Zn$_2$HfO$_4$ (zinc hafnium oxide) [I$\bar{4}$2d], (110) face / ML-RPBE / RPBE E$_{ad}$(HCOO) 0.02 eV
Be$_3$Ni gate electrode on a-Al$_2$O$_3$ / ML-r2SCAN meta-GGA (remark: a learned potential made the glass) / ideal work of separation with unrelaxed surfaces 2.76 J/m^2
Se$_2$Si$_5$As [P$\bar{3}$m1], temperature: 300 / ML-r²SCAN+D4 / average LTC at 300 K excluding isotope scattering, from r2SCAN Boltzmann transport calculations 21.7 W/m·K
BaEuZnS3 [Cmcm] / ML-r²SCAN+rVV10 / plasma frequency 0.55 eV
β-Al1.5In0.5O3/β-Al1.5Ga0.5O3 on β-Ga2O3(010) / an ML model of a dielectric-dependent hybrid with spin–orbit coupling (remark: this method failed a lab check) / VBM of the first layer relative to the second layer -0.12 eV
zircon-type TmVO$_4$ (100) / ML-r2SCAN meta-GGA / ΔE$_{ads}$(CH$_3$) at the r²SCAN level 1.06 eV
NaSbO3/Sr0.5Pb0.5TiO3 on Ba0.5Pb0.5Zr0.5Ge0.5O3(001) / an ML model of a dielectric-dependent hybrid with spin–orbit coupling (remark: this method failed a lab check) / CBM of the second layer relative to the first layer 1.37 eV
amorphous Zn71Ga26Sn3 oxide / ML-r²SCAN+rVV10 (remark: a learned potential made the glass) / Young's modulus (Y) 94 GPa